Estimates from a network trained on simulations for known or invented materials:

Calculations on MnFeNi8Ag10 intermetallic [Pmmn] with ML-DFT-r2SCAN yield a bulk modulus of 137 GPa.